Estimated by a model fitted to DFT

Task: estimate the ML-HSE06 hybrid DFT result for a complex of an indium substitutional on hafnium and an interstitial sodium atom in monoclinic HfO₂.
Answer: E_b for neutral pair from neutral constituents (isolated defects minus complex) 5.45 eV

Q: What does estimated r2SCAN meta-GGA give for Mn migration by the vacancy mechanism in SiC [F-43m] (3C, on C's site, paired with a vacancy of C, charge -2)?
A: The migration barrier is 4.54 eV.